# Neural-network predictions for known or invented materials (not simulated directly)

Calculations on GaAlP2 (space group No. 4) (temperature: 300) with ML-r²SCAN+rVV10 yield a directionally averaged lattice thermal conductivity κl at 300 K for a monoisotopic composition (Peierls–Boltzmann equation, r2SCAN) of 41 W m-1 K-1.